Learned estimates of DFT results (not first-principles results):

According to ML-r2SCAN+rVV10, a zinc-blende BN(110)/SrSbO₃(10-1) [P2₁/c] junction (remark: this method failed a lab check) has an interface separation energy of 1.5 J/m2.

According to ML-r2SCAN+rVV10, Pnma NdRhO3(100) on I41md NbAs(103) (remark: this method failed a lab check) has an interface separation energy of 2.1 J/m2.

At the ML-r2SCAN+rVV10 level, a NiS(10-11)/LaS(100) junction (remark: this method failed a lab check) shows an interface separation energy of 2.1 J/m2.

At the ML-r2SCAN+rVV10 level, I4/mmm ZrAl3(001) on Cmcm NbB(010) (remark: this method failed a lab check) shows an interface separation energy of 4.2 J/m2.

According to ML-r2SCAN+rVV10, a Pd₅B₂(100)/SrTiO₃(100) junction (remark: this method failed a lab check) has an interface separation energy of 1.6 J/m2.

At the ML-r2SCAN+rVV10 level, a SrSn(010)/RuAl(110) junction (remark: this method failed a lab check) shows an interface separation energy of 1.7 J/m2.

According to ML-r2SCAN+rVV10, a Ti₅Si₄(001)/InGaSb₂(100) [zincblende (110)] junction (remark: this method failed a lab check) has an interface separation energy of 1.8 J/m2.

According to ML-r2SCAN+rVV10, a Sr₂NBr(10-14)/InGaAs₂(100) [zincblende (110)] junction, fit 2 (remark: this method failed a lab check) has an interface separation energy of 0.7 J/m2.